Machine-learning estimates, not calculations

TiO2(101) [I4_1/amd] with a SiTe2(10-10) [P-3m1] overlayer by ML-estimated r²SCAN+rVV10 (remark: this method failed a lab check: work of separation) => work of separation (WoS) 0.23 J/m²
PtTe(0001) [R-3m] with a Pd(110) [Fm-3m] overlayer by ML-estimated r²SCAN+rVV10 => work of separation (WoS) 2.17 J/m²
Pm-3m ErMg(100) on P63/mmc Dy(10-10) by ML-estimated r²SCAN+rVV10 => work of separation (WoS) 2.17 J/m²
Sr4P2O(001) [I4/mmm] with an YNi2(110) [Fd-3m] overlayer by ML-estimated r²SCAN+rVV10 (remark: this method failed a lab check: work of separation) => work of separation (WoS) 1.68 J/m²
SiC(110) [F-43m] with an YGe(001) [Cmcm] overlayer by ML-estimated r²SCAN+rVV10 (remark: this method failed a lab check: work of separation) => work of separation (WoS) 2.09 J/m²
Fd-3m LaMg2(110) on Fm-3m HfO2(111) by ML-estimated r²SCAN+rVV10 (remark: this method failed a lab check: work of separation) => work of separation (WoS) 1.34 J/m²
TiO2(112) [I4_1/amd] with an YbHg(110) [Pm-3m] overlayer by ML-estimated r²SCAN+rVV10 (remark: this method failed a lab check: work of separation) => work of separation (WoS) 1.64 J/m²
Li(111) [Im-3m] with an YSi(010) [Cmcm] overlayer by ML-estimated r²SCAN+rVV10 => work of separation (WoS) 1.34 J/m²